Learned estimates of DFT results (not simulated directly)

formula, symmetry, system, functional, remark, result
non-crystalline Sn-Ga-In-O (cation ratio Sn:Ga:In = 76:13:11), -, -, ML-r²SCAN with HSE06's shift, a learned potential made the glass; this method failed a lab check, estimated Tauc gap 2.24 eV
Ti8V6N13, C2/m, -, ML-r²SCAN+D4, -, shear modulus 189 GPa
ZrTi5V10O22, Cm, at 300 K, ML-r²SCAN, -, isotopically pure lattice thermal conductivity 11.5 W/(m K)
C18H26K2N2O4S4, P-1, "neutral V(N) center, at the N-rich extreme", ML-r²SCAN+rVV10, -, defect formation energy 1.80 eV
non-crystalline SiLaCaOx (Si:La:Ca = 54:24:22), -, -, ML-r²SCAN+rVV10, a learned potential made the glass, formation energy -3.31 eV/atom
non-crystalline ZrAlSiOx (Zr:Al:Si = 46:35:19), -, -, ML-r²SCAN, a learned potential made the glass, static dielectric constant 13.5
BeZnSi2P4, I-4, "C(i) center, defect formation energy minimized over growth conditions", ML-r²SCAN with HSE06 band edges, further charges may be stable, formation energy with Fermi level in mid gap 4.03 eV
ScAu, Cmcm, -, ML-optB86b-vdW, -, energy of formation -0.82 eV per atom
Bi4Pb3O12, P-1, -, ML-r²SCAN, -, hole mass 3.7 m_e
"film of Re3Ir on Al2O3, with 2 interfacial O atoms per nm²", -, -, ML-r²SCAN, a learned potential made the glass; this method failed a lab check, effective work function 4.69 eV
Y2In–CdS (0001) interface, -, -, ML-r²SCAN, -, interface energy -2.93 J/m²
Ti12CuSi2Ge, Pmmm, -, ML-GGA-PBEsol, -, bulk modulus 137 GPa